| crystal | symmetry | functional | remark | abs((N_↑ − N_↓)/(N_↑ + N_↓)) at EF [%] |
|---|---|---|---|---|
| tetragonal SnGaV2 | P4/mmm | ML-DFT (r2SCAN) | - | 0.2 |
| tetragonal Ir2Sn3Y2BaSe12 | P4/nmm | ML-DFT (r2SCAN) | - | 3.9 |
| orthorhombic Ni3Er2Sb6 | Cmmm | ML-DFT (r2SCAN) | 4f moments left out | 1.3 |
| Mn3Sn6Bi | P21/m | ML-DFT (r2SCAN) | - | 0.9 |
| tetragonal CuIr3 | I4/mmm | ML-DFT (r2SCAN) | - | 3.6 |
| ZrFe3Co3Pt8 | Cmm2 | ML-DFT (r2SCAN) | - | 41.2 |
| Er2ReC2 | Pnma | ML-DFT (PBEsol) | 4f moments left out | 4.6 |
| monoclinic Cu32Te21Se10S | Cm | ML-DFT (r2SCAN) | - | 2.9 |
| cubic Al4Fe8MoV3 | Pm-3m | ML-DFT (r2SCAN) | - | 0.9 |
| monoclinic Ni3FeLi2O8 | C2/m | ML-DFT (r2SCAN) | - | 98.7 |
| RuCoRh2B2 | Fmm2 | ML-DFT (r2SCAN) | - | 12.6 |
| tetragonal Cu3InCr6Na4Te16 | I4/mmm | ML-DFT (r2SCAN) | - | 23.2 |
| rhombohedral Yb3NiGe | R3m | ML-DFT (r2SCAN) | - | 29.5 |
| tetragonal Au3IrMn2 | P4/mmm | ML-DFT (r2SCAN) | - | 0.3 |
| tetragonal Co8GaAl2 | P4/m | ML-DFT (r2SCAN) | - | 47.5 |
| CrRuAg4 | P4/mcc | ML-DFT (r2SCAN) | - | 0.5 |